A fitted model's guesses for real and hypothetical materials (not simulated directly):

Formula & Symmetry & Theory & Result \\
\hline
MgO8P2SrV & P-1, no. 2 & ML-r2SCAN+U & DOS-weighted average phonon frequency ωav 467 cm-1 \\
Th5Pt & P4/mmm & ML-r²SCAN & root mean square (RMS) electron velocity on the Fermi surface 4.74 ×10⁵ m/s \\
Cd2Cl9Cs3Sr & P-3m1, no. 164 & ML-r2SCAN+rVV10 & DOS effective mass m*_DOS (holes) 6.4 m_e \\
AuC2SnTi4 & P-6m2, no. 187 & ML-r²SCAN & unscreened Drude plasma energy 3.35 eV \\
Ag2La5Y5 & C2/m, no. 12 & ML-r²SCAN & small-sphere absorption in water over the 400–700 nm range 20.5 μm²/μm³ \\
ErFIn5 & P4/mmm, no. 123 & ML-r²SCAN & αs (opaque sample) 26.9 % \\
Ca2Zn2Sn & Cmmm & ML-r²SCAN & imaginary part of the interband dielectric function at 5 eV 4.86 \\
C7CuIn3Ta16Zn3 & R3, no. 146 & ML-r²SCAN & imaginary part of the interband dielectric function at 0.75 eV 44.2 \\